Q: What does ML-r2SCAN+rVV10 and r2SCAN give for Au2O3 [P61]?
A: The largest longitudinal g is 55 mV m/N.

Q: What does ML-r2SCAN give for CdAgScTe3 [P21/m]?
A: The hole polaron binding is 15.2 meV.